monoclinic Co₂B (No. 12) by ML-DFT (r2SCAN) → 12 component of the elastic stiffness tensor in Voigt notation 192 GPa
MnO3 (P6322) by ML-DFT (r2SCAN) → 12 component of the elastic stiffness tensor in Voigt notation 59 GPa